Estimates, from a fitted model

Columns: ML-estimated enthalpy of formation ΔH_f [eV/atom]; ML-estimated temperature of fusion [K]; ML-estimated bulk modulus [GPa]
CoCr | 0.03 1745 200
H3 Ru1 | 0.11 812 130
Fe7Zn | -0.01 1443 140
TmMg2 | -0.10 1163 48
Cd4 O16 Rh6 S1 | -1.20 1532 170
Cs1 Cu1 Te1 | -0.69 1072 26
Ce7 Sn2 | -0.51 1377 36
Dy2 O7 Pb2 | -2.34 1845 170